None of the values below was calculated or measured; each is a machine-learned estimate of what the named method would yield. Some random noise has been added.

In this work, the binding energy Eb for neutral defects (isolated defects minus complex) for vanadium at an interstitial site paired with tellurium replacing carbon in 4H-silicon carbide at the ML-predicted HSE level is -0.4 eV.
Result for the Pt_i defect at the interface between ScPd₃ and Si(111) (remark: an idealized interface), ML-predicted r²SCAN level, segregation energy per dopant atom: about -2.9 eV.
Method: ML-predicted r²SCAN; property: segregation energy per dopant atom; structure: one Na atom in an interstitial position at the interface of Si(001) with an overlayer of Mg (remark: an idealized interface); value: -0.6 eV.
Method: ML-predicted HSE; property: interstitial trapping energy (energy before capture minus energy after, neutral charge states throughout); structure: a single H interstitial bound to the Bi3V cluster in diamond cubic Si (Fd-3m); value: about 2.7 eV.
What does ML-predicted r2SCAN+rVV10 give for the relaxed work of separation (impurity left on the energetically preferred surface) of MgB₂(101̄1) coated with Cu(111), with S at 8.9 atoms per nm² at the boundary (remark: this method has passed no lab check, and failed one on pairs that react)? 1.4 J m-2.
Turning to a single Bi atom replacing Si sitting between the a-Sc₀.₉Al₀.₁O₁.₅ film and the Si(001) surface (remark: an idealized interface; a learned potential made the glass), the ML-predicted r²SCAN segregation energy (best interface site versus semiconductor bulk, negative values favour pile-up) amounts to 0.1 eV.
For reference, the ML-predicted r²SCAN segregation energy (dopant energy at the best interface site minus that inside the semiconductor) for substitutional Sb on the Si site at the junction of CaSi and Si(110) (remark: an idealized interface) is -0.97 eV.
The film-substrate work of separation (including relaxation, with the impurity remaining on the surface where it is more stable) that ML-predicted r2SCAN+rVV10 assigns to the Ag(111)/IrO₂(110) stack with Cl at an areal density of 11.4 nm^-2 between the layers (remark: this method has passed no lab check, and failed one on pairs that react) is 2.0 J m-2.
At the ML-predicted HSE level, the complex binding energy (energy cost of separating the pair) for neutral pair from neutral constituents for the (Clᵢ–Vac_O) defect complex in cuprite (Cu₂O) is 2.13 eV.
The value we adopt for the ML-predicted r²SCAN relaxed work of separation of the In(101)/Mo₂C(111) stack with 1.2e15 atoms/cm² of Cl between the layers (remark: not checked against measurements) is 1.0 J m-2.
